## rhombohedral Pb3MoO6 [R3]
ML-hybrid DFT (HSE06) results
remark: without LO-TO splitting
top zone-centre optical mode: 807 1/cm

## tetragonal Co2SnAs2Xe4F26 [I-4]
ML-r2SCAN+rVV10 results
remark: without LO-TO splitting
top zone-centre optical mode: 715 1/cm

## triclinic Ca2Gd2O5 [P-1]
ML-DFT (r2SCAN) results
remark: without LO-TO splitting
top zone-centre optical mode: 583 1/cm

## orthorhombic Sr2CdSb2 [Pnma]
ML-r2SCAN+rVV10 results
remark: without LO-TO splitting
top zone-centre optical mode: 172 1/cm

## orthorhombic SrMgO2 [Pnma]
ML-DFT (r2SCAN) results
remark: without LO-TO splitting
top zone-centre optical mode: 653 1/cm

## hexagonal potassium diselenide [P-62m]
ML-DFT (r2SCAN) results
remark: without LO-TO splitting
top zone-centre optical mode: 259 1/cm

## monoclinic HgIn4Te3 [P2/c]
ML-r2SCAN+rVV10 results
remark: without LO-TO splitting
top zone-centre optical mode: 127 1/cm

## CuAlAs4 [P41]
ML-r2SCAN+rVV10 results
remark: without LO-TO splitting
top zone-centre optical mode: 354 1/cm

## Tutton salt Tl2Mg(SeO4)2·6H2O
ML-DFT (r2SCAN) results
remark: without LO-TO splitting
top zone-centre optical mode: 3558 1/cm

## Bi3ScTe6 [R3m]
ML-r2SCAN+rVV10 results
remark: without LO-TO splitting
top zone-centre optical mode: 207 1/cm

## monoclinic RaCd(CO3)2 [P21]
ML-r2SCANh results
remark: without LO-TO splitting
top zone-centre optical mode: 1526 1/cm

## monoclinic MnCoP8 [C2/c]
ML-DFT (r2SCAN) results
remark: without LO-TO splitting
top zone-centre optical mode: 492 1/cm

## monoclinic Sr2RhAsO6 [P2]
ML-r2SCAN+U results
remark: without LO-TO splitting
top zone-centre optical mode: 733 1/cm

## rhombohedral MgCuAgSe2S [R3m]
ML-r2SCAN+rVV10 results
remark: without LO-TO splitting
top zone-centre optical mode: 337 1/cm

## FePO4 [P21/c]
ML-r2SCAN+U results
remark: without LO-TO splitting
top zone-centre optical mode: 1210 1/cm

## cubic Ni2Ag4AsS8 [Fd-3m]
ML-DFT (r2SCAN) results
remark: without LO-TO splitting
top zone-centre optical mode: 348 1/cm

## Fr2KVF6 [R-3m]
ML-r2SCAN+U results
remark: without LO-TO splitting
top zone-centre optical mode: 522 1/cm

## monoclinic SrCrF5 [C2/c]
ML-r2SCAN+U results
remark: without LO-TO splitting
top zone-centre optical mode: 619 1/cm

## KDyO2 [R-3m]
ML-DFT (r2SCAN) results
remark: without LO-TO splitting
top zone-centre optical mode: 481 1/cm

## cubic CsScGeI6 [F-43m]
ML-r2SCAN+rVV10 results
remark: without LO-TO splitting
top zone-centre optical mode: 214 1/cm

## monoclinic Al3BiN4 [Cm]
ML-DFT (r2SCAN) results
remark: without LO-TO splitting
top zone-centre optical mode: 778 1/cm

## YBiAl2O6 [R3]
ML-DFT (r2SCAN) results
remark: without LO-TO splitting
top zone-centre optical mode: 721 1/cm

## monoclinic Sr4CaTi3O4F14 [C2]
ML-r2SCAN+U results
remark: without LO-TO splitting
top zone-centre optical mode: 850 1/cm

## monoclinic Fr21InTe7Se5 [C2]
ML-r2SCAN+rVV10 results
remark: without LO-TO splitting
top zone-centre optical mode: 149 1/cm